These calculated values have been blurred a little, so none is exact

Compound  Symmetry  Case  Theory  Kinetic barrier to long-range diffusion (in all three dimensions) [eV]
MgO  Fm-3m  interstitial H diffusion, rock-salt, charge -1  approximate HSE06  0.89